Surrogate-model predictions

estimated HSE06 hybrid DFT run on 4H-carborundum (space group P6_3mc), bismuth–copper complex (Bi_C–Cu_i) finished: binding energy (positive if they attract) (Bi_C(-1) + Cu_i(-1) → Bi_C–Cu_i(-2)) = 0.14 eV